Surrogate-model predictions

4H-SiC, F at a C site next to Zn on the C site
functional: ML-HSE06
charge-conserving binding energy for F_C(+1) + Zn_C(0) → F_C–Zn_C(+1): 2.93 eV

bulk hexagonal BN, Sb on the B sublattice and the F-on-N substitution side by side
functional: ML-HSE06
binding energy of the neutral pair: 3.75 eV

baddeleyite-type HfO2, Sr_Hf substitutional defect and K occupying one Hf site side by side
functional: ML-HSE06
remark: shallow levels aren't counted
charge transition level (0/-1) below the conduction band minimum: 4.69 eV

wurtzite GaN, In_Ga-P_Ga pair
functional: ML-predicted HSE06
binding energy of the neutral pair: 0.26 eV